Surrogate-model predictions

According to surrogate HSE06, the 1NN complex of one Co atom in an interstitial position with a vacancy left by a missing Hf atom in monoclinic HfO2 (remark: shallow levels aren't counted) has a transition level below conduction band (-3/-4) of 0.49 eV.
At the ML-HSE06 level, a single Co atom replacing C with a vacancy on the C sublattice as its nearest neighbour in zinc-blende SiC shows a binding energy (positive if they attract) (Co_C(-1) + v_C(0) → Co_C–v_C(-1)) of 2.26 eV.
At the ML-estimated HSE06 level, hafnium substituting for silicon paired with a Be_i interstitial in zircon-type HfSiO4 (remark: shallow levels aren't counted) shows a +2/0 level relative to the VBM of 4.7 eV.
According to estimated HSE06, a complex of a Se_O substitution and an extra, interstitial iron atom in monoclinic ZrO2 (space group P21/c) (remark: shallow levels aren't counted) has a ε(+1/0) above the valence band maximum of 3.68 eV.
According to ML-estimated HSE06, P on the Si sublattice directly beside the N-on-Si substitution in zinc-blende SiGe (an ordered alloy) has a defect-pair binding energy for N_Si(+1) + P_Si(+1) → N_Si–P_Si(+2) of -0.18 eV.
At the ML-estimated HSE06 level, Li on Ga's site next to Si on As's site in ZB GaAs (remark: shallow levels aren't counted) shows a ε(0/-1) referenced to the valence band edge of 0.15 eV.
According to ML-HSE06, a nearest-neighbor pair of a Ni_Ga substitution and sodium replacing a gallium atom in hexagonal GaN (remark: shallow levels aren't counted) has a -1/-2 thermodynamic level (from VBM) of 1.38 eV.
According to ML-estimated r2SCAN, substitutional N on the Si sublattice diffusing with a Si vacancy with charge +1 in Si (diamond-cubic) has a long-range migration barrier of 2.81 eV.
According to ML-estimated HSE06, Sn on Al's site next to a vacancy of O in α-Al2O3 has a binding energy of the pair in charge state -1 of 1.88 eV.
According to surrogate HSE06, the first-neighbour pair formed by Fe occupying one Al site and the Mg_Al substitutional defect in 2H-AlN has a binding energy (positive if they attract) (Fe_Al(-1) + Mg_Al(-1) → Fe_Al–Mg_Al(-2)) of -0.5 eV.
At the estimated HSE06 level, Sc at a site normally held by W as a nearest neighbour of the C-on-S substitution in bulk 2H-WS2 (remark: shallow levels aren't counted) shows a CBM-referenced depth of ε(-1/-2) of 0.64 eV.
At the ML-predicted HSE06 level, the nearest-neighbour pair of an extra O atom between lattice sites and Sb occupying one Zn site in InGaZnO4 (space group P2/m) (an ordered alloy) shows an energy gain upon Sb_Zn(+3) + O_i(0) → Sb_Zn–O_i(+3) of -0.06 eV.
According to surrogate HSE06, a Be_La substitution next to Ca at an Al site in rhombohedral perovskite LaAlO3 has a binding energy (Fermi level at the conduction band's bottom) of 0.23 eV.
According to ML-predicted HSE06, the Te_As-F_i pair in zinc-blende AlAs has a binding energy of the 0 complex of 0.56 eV.
At the ML-estimated HSE06 level, a complex of interstitial Mn and Be substituting for Si at nearest-neighbour separation in sinoite (Si2N2O) (remark: shallow levels aren't counted) shows a location of ε(0/-1) above the valence band edge of 3.07 eV.
According to ML-HSE06, a vacant Si site and the Na_i defect on neighbouring sites in beta-Si3N4 (space group P63/m) has a binding energy (positive if they attract) (v_Si(-4) + Na_i(+1) → v_Si–Na_i(-3)) of 4.87 eV.